Estimates, from a fitted model

# ML-estimated direct gap [electron volts]; ML-estimated Debye characteristic temperature [K]; ML-estimated Young modulus [GPa]; ML-estimated atomic volume [Å³]
CuBiMo₂O₈ (copper bismuth molybdenum oxide), 1.66 333 94 13.06
Ti2Ga12Si3C14, 2.00 560 230 12.31
La₀.₁₄Sr₀.₈₆B₆ (lanthanum strontium boride), 0.68 812 274 10.58
Ge₀.₅Sn₀.₅Se, 0.99 196 41.3 24.9
SnS₀.₀₅Se₀.₉₅, 1.02 190 45.5 26.6
Cu₂O₃Zr, 2.44 345 98 12.81
SrSmCuSe3, 2.18 226 66 24.8
In₀.₀₄Sn₀.₉₆S (indium tin sulfide), 1.26 219 46.2 24.7
YNbTe3, 0.37 193 66 27.9
Sn0.88In0.12S, 1.30 217 46.0 24.7
LaCu2O4, 1.37 401 136 12.05
SiNiS, 1.17 516 194 14.12
Cd₂Si (cadmium silicide), 1.10 273 83 21.9
Cs₃Dy₆H₁₂Se₄Br, 3.04 250 67 18.86
dipotassium diselenide, 2.24 188 22.5 35.3